Surrogate-model predictions

At the ML-HSE level, the manganese interstitial neighboring the vanadium interstitial in polar orthorhombic hafnium dioxide (space group Pca21, orthorhombic) shows a binding energy (positive if they attract) (Mn_i(-1) + vanadium_i(-2) → Mn_i–vanadium_i(-3)) of 0.49 eV.